According to ML-hybrid DFT (HSE06), melt-quenched amorphous 88.9SiO2–11.1Al2O3 (mol%) (remark: a learned potential made the glass) has an estimated bandgap energy with band tails included of 6.10 eV.

According to ML-DFT (r2SCAN), melt-quenched amorphous Y0.46Si0.31Al0.23O1.204N0.301 (remark: a learned potential made the glass) has an estimated bandgap energy with band tails included of 3.57 eV.